Estimates, from a fitted model

Columns: ML-estimated volume per atom [Å³ per atom]; ML-estimated modulus of rigidity [GPa]; ML-estimated Vickers hardness [GPa]; ML-estimated thermal conductivity [W/(m K)]
BiSmTe: 29.9 31.8 1.82 13
Hf3C2: 14.72 117 12.8 33
Sn2Ag2La: 24.0 27.3 1.90 27
FeH8O4Br2: 11.51 11.0 1.18 1.5
MoBr: 24.1 12.8 1.45 2.8
SrNi2Al: 20.0 29.4 3.94 35
Pb2Mn(OH)6: 11.06 18.1 1.88 1.4
COY3 (Pm-3m): 18.23 70 7.4 3.6
CuNaS2O8: 12.11 22.9 4.40 2.7
Sr2TaIn0.8Fe0.2O6: 13.20 72 8.5 2.8
FeYTeO6: 12.28 69 7.9 5.6
Pr6GaIO10: 16.91 48.3 6.3 1.8
InK2CsP2O8: 15.25 28.4 3.25 1.5
Mn2DyGe2: 17.40 54 4.38 4.5
Fe7Sr7F34: 14.11 27.3 2.51 2.3
In10Ba3Te6S12: 29.8 15.2 1.83 0.73
CeTePd (P-62m): 25.3 26.5 2.88 1.9
Mo3Re2Ba8O24: 15.06 28.9 4.19 1.4
TlMnBr3: 29.6 9.5 0.475 0.56
SnH8Te4N2F2: 15.98 7.6 1.09 1.2
Fe2H4SN10O7: 11.92 12.1 1.71 1.7
Bi2InYbSe4Br4: 29.5 12.0 1.01 0.52
Sn3TaCs3I14: 44.3 5.8 0.58 0.26
PtCa: 21.4 32.0 2.45 90